Rough figures, taken from calculations and perturbed at random

Formula & Space group & Case & Method & Remark & Result \\
\hline
monoclinic HfO2 & - & Y-on-Hf substitution with substitutional Sn on the Hf site as its nearest neighbour & approximate HSE06 & - & location of ε(0/-1) above the valence band edge 0.83 eV \\
4H-SiC & - & single O interstitial adjacent to substitutional Be on the Si site & approximate HSE06 & Be_Si–O_i can rearrange into a lower defect & location of ε(-1/-2) above the valence band edge 1.72 eV \\
zinc-blende GaAs & - & Sn on the Ga sublattice with the Ga_As substitutional defect as its nearest neighbour & approximate HSE06 & Ga_As–Sn_Ga(+1) can rearrange into a lower defect; Ga_As–Sn_Ga(0) can rearrange into a lower defect & +1/0 charge-state transition energy above the VBM 0.27 eV \\
α-quartz SiO2 & - & complex of substitutional Ge on the Si sublattice and a K atom at an interstitial site & approximate HSE06 & the host may rearrange around Ge_Si–K_i(-1) & +1/-1 ionization level above the VBM 4.93 eV \\
monoclinic ZrO2 & P21/c & F_O-Sc_Zr pair & approximate HSE06 & - & (+1/0) level measured from the valence band maximum 0.88 eV \\
theta-Al2O3 & - & single Al vacancy adjacent to Ga on the Al sublattice & approximate HSE06 & - & transition level above valence band (0/-1) 1.34 eV \\
HfZrO4 & Pc & Si_Hf substitutional defect adjacent to the C-on-O substitution, an ordered alloy & approximate HSE06 & - & (+4/+2) level measured from the valence band maximum 2.84 eV \\
wurtzite AlN & P63mc & single B atom replacing Al directly beside N at an interstitial site & approximate HSE06 & - & +1/0 level, VBM-referenced 0.55 eV \\